Surrogate-model predictions

Crystal; Case; Theory; Binding energy in the neutral charge state [eV]
α-Al2O3; Fe on Al's site next to Zn on Al's site; surrogate HSE06; 0.78